* Ba2O(OH)2(10-11) slab [R-3m, rhombohedral]: ML-r2SCAN meta-GGA surface energy 0.34 J/m²